Estimates, from a fitted model

<!-- MgGeAs2 ML-estimated highest Γ-point phonon frequency: 315 cm⁻¹ -->